In0.375Ga0.625As0.0625Sb0.9375/Al0.875Ga0.125Sb heterojunction on a (001) In0.375Al0.625Sb substrate / ML-HSE06 + SOC (remark: this method failed a lab check) / VBO (first layer relative to the second layer) 0.34 eV
LiSr2BiF8 [I4/mmm, tetragonal] / ML-r²SCAN, quasi-harmonic to first order / mean linear thermal expansion coefficient at 300 K from r2SCAN 21.0 ppm/°C